Machine-learning estimates, not calculations

Formula  Symmetry  Case  Method  Remark  Result
diamond cubic Si  -  interstitial Co atom and As on the Si sublattice on neighbouring sites  ML-estimated HSE06  -  binding energy in the neutral charge state 0.22 eV
rutile SnO2  -  vacant tin site beside a S_O substitution  surrogate HSE06  -  binding energy (attraction positive) for S_O(0) + v_Sn(-1) → S_O–v_Sn(-1) 3.92 eV
cubic GaSb  -  Co atom at an interstitial site beside a Sb vacancy  surrogate HSE06  -  neutral complex dissociation energy 1.59 eV
HfZrO4  Pc  complex of Na on the Hf site and substitutional Sr on the Hf sublattice, an ordered alloy  estimated HSE06  -  binding energy (Fermi level at the host's own trapped hole's level) 0.52 eV
bixbyite In2O3  -  substitutional hafnium on the indium sublattice next to sulfur in place of one oxygen atom  ML-estimated HSE06  -  equilibrium binding energy at the conduction band's bottom -0.27 eV
β-Ga2O3  -  nearest-neighbor pair of Sn in place of one Ga atom and substitutional Ag on the Ga sublattice  estimated HSE06  -  fixed-charge binding energy for Ag_Ga(-2) + Sn_Ga(+1) → Ag_Ga–Sn_Ga(-1) 0.85 eV
α-Al2O3  -  In_Al-Zn_Al pair  ML-estimated HSE06  -  complex binding energy with E_F at mid-gap 0.05 eV
diamond (C)  -  P on C's site next to interstitial H  ML-HSE06  shallow levels aren't counted  energy of the +2/+1 transition above the valence band top 0.53 eV
zinc-blende SiGe  -  nearest-neighbor pair of interstitial O and a Ni atom at an interstitial site, an ordered alloy  ML-predicted HSE06  -  binding energy (attraction positive) for Ni_i(0) + O_i(0) → Ni_i–O_i(0) 0.37 eV
α-quartz SiO2  -  complex of substitutional Zn on the Si site and substitutional Zr on the Si site at nearest-neighbour separation  ML-estimated HSE06  -  binding energy for Zn_Si(0) + Zr_Si(0) → Zn_Si–Zr_Si(0) 1.02 eV
2H-MoS2  P63/mmc  Na interstitial beside interstitial Na  ML-HSE06  -  binding energy (positive if they attract) (Na_i(+1) + Na_i(+1) → Na_i–Na_i(+2)) -0.37 eV
In0.5Ga0.5As, with In and Ga in alternate (001) planes (the real alloy is mostly random)  -  nearest-neighbor pair of a missing In atom and a Zr_Ga substitution  ML-predicted HSE06  -  binding energy (positive if they attract) (Fermi level at the valence band's top) 0.46 eV